Estimated by a model fitted to DFT

cubic BaNbO₃(100) deposited on cubic NiAl(111) by ML-predicted r2SCAN+rVV10 -> ideal work of separation 2.14 J/m^2
cubic BN(111)B deposited on rhombohedral InF₃(0001) by ML-predicted r2SCAN+rVV10 -> ideal work of separation 2.36 J/m^2
Cmcm ZrGe2(010) on Ibam SiS2(010) by ML-predicted r2SCAN+rVV10 (remark: this method failed a lab check: work of separation) -> ideal work of separation 0.97 J/m^2
In(101)/N-terminated ε-Fe2N-type Ta₂N(0001) stack by ML-predicted r2SCAN+rVV10 (remark: this method has passed no lab check, and failed one on pairs that react) -> ideal work of separation 1.13 J/m^2
trigonal Sb₂Te(0001) deposited on δ-Ni₂Si(101) by ML-predicted r2SCAN+rVV10 -> ideal work of separation 1.49 J/m^2
Pt3Sn(111) on Ta-ended TaN(10−12) (tungsten carbide structure) by ML-predicted r2SCAN+rVV10 (remark: this method has passed no lab check, and failed one on pairs that react) -> ideal work of separation 4.46 J/m^2
bcc V(110) deposited on hexagonal NbSi₂(101̄1) by ML-predicted r2SCAN+rVV10 -> ideal work of separation 4.6 J/m^2
P63/mmc CuS(0001) on P6/mmm BaAg5(0001) by ML-predicted r2SCAN+rVV10 -> ideal work of separation 1.76 J/m^2
MAX-phase Ti₂AlN(0001) deposited on CrB-type NiB(110) by ML-predicted r2SCAN+rVV10 -> ideal work of separation 4.95 J/m^2
cubic YMg(110) deposited on cubic CdTe(110) by ML-predicted r2SCAN+rVV10 (remark: this method failed a lab check: work of separation) -> ideal work of separation 1.49 J/m^2
fcc Cu(110) deposited on rhombohedral KErS₂(101̄4) by ML-predicted r2SCAN+rVV10 (remark: this method failed a lab check: work of separation) -> ideal work of separation 1.13 J/m^2
fcc Rh(110) deposited on trigonal CaCd₂P₂(101̄1) by ML-predicted r2SCAN+rVV10 (remark: this method failed a lab check: work of separation) -> ideal work of separation 2.9 J/m^2
Fddd TiGe2(010) on F-43m GaSb(111)A by ML-predicted r2SCAN+rVV10 (remark: this method failed a lab check: work of separation) -> ideal work of separation 1.31 J/m^2
CaCu5-type YCo₅(0001) deposited on delafossite PtCoO₂(0001) by ML-predicted r2SCAN+rVV10 -> ideal work of separation 5.98 J/m^2
orthorhombic PdGe(101) deposited on orthorhombic PtSi(101) by ML-predicted r2SCAN+rVV10 -> ideal work of separation 3.16 J/m^2
tetragonal Zr₂Ni(101) deposited on body-centered tetragonal In(101) by ML-predicted r2SCAN+rVV10 -> ideal work of separation 2.7 J/m^2